We used a machine-learned model to estimate what the named method would give for every value below; these are not calculations or measurements. Some random noise has been added.

In ML-predicted r²SCAN, the interface segregation energy (lowest-energy interface site minus semiconductor bulk site) associated with Bi occupying one Si site at the interface between Ta0.8B0.2O2.3 and Si3Ge (001) (remark: an idealized interface; a learned potential made the glass) is about -0.7 eV.
The ML-predicted r²SCAN number for the relaxed separation work (lower of the values for leaving the impurity on the film or on the substrate) of Zr-terminated 211 MAX-type Zr2SnC (0001) covered first with an amount of O equivalent to 2/3 ML and then with CuZn (110) (remark: not checked against measurements) is 0.3 J m⁻².
Method: ML-predicted HSE06; property: binding energy Eb (neutral pair from neutral constituents, energy cost of separating the pair); structure: the chlorine-bromine pair (Cl_i–Br_Te) in zinc-blende ZnTe; value: 2.6 eV.
For a Zn–C defect pair (Zn_i–C_O) in α-quartz germanium dioxide (P3_121, No. 152), we find the ML-predicted HSE06 binding energy (positive if they attract) (between neutral defects) to be about 3.7 eV.
The table lists the ML-predicted r²SCAN bulk-to-interface transfer energy (dopant energy at the best interface site minus that in the semiconductor) for an interface between Ti3Ir and Si (110) containing the Mo interstitial (remark: an idealized interface) as -2.1 eV.
In this work, the binding energy for neutral pair from neutral constituents (> 0 is attractive) for Cl on P's site next to interstitial Ru in zinc-blende InP (F-43m) at the ML-predicted HSE06 level is 1.09 eV.
With exchange and correlation described by ML-predicted r²SCAN, the minimum segregation energy (interface minus semiconductor interior, at the most favourable site) for the O_i defect at the plane of contact between Al0.6Hf0.4O1.7 and SiGe (001) (remark: an idealized interface; a learned potential made the glass) is 0.11 eV.
In this work, the relaxed adhesion energy (work per area to split the interface, minimized over which surface keeps the impurity) for Sr (001) on Zr-terminated aluminium diboride-type ZrB2 (0001) with 3.8e14 H atoms per square centimetre between them (remark: not checked against measurements) at the ML-predicted r²SCAN level is 1.3 J m⁻².
The entry for In (101) in contact with Co2Si-type Ni2Si (210) across an interface containing P at 0.25 monolayer coverage (remark: not checked against measurements) records the ML-predicted r²SCAN interfacial work of separation as 1.3 J m⁻².
Note that the ML-predicted HSE06 interstitial-to-cluster binding energy for one Hf atom in an interstitial position attached to a cluster of one Se substituted next to a vacancy in Ge (remark: all defects neutral) is 2.8 eV.
Method: ML-predicted r2SCAN+rVV10; property: relaxed work of separation; structure: a film of Ir (111) on Al-terminated 312 MAX-type Ti3AlC2 (0001) with 5.3 C atoms per square nanometre at the interface (remark: this method has passed no lab check, and failed one on pairs that react); value: 3.9 J m⁻².
If you need the complex binding energy (positive means attraction) for neutral defects for a fluorine dopant on an oxygen site paired with a hafnium dopant on a tin site in tetragonal SnO, ML-predicted HSE06 gives 0.3 eV.
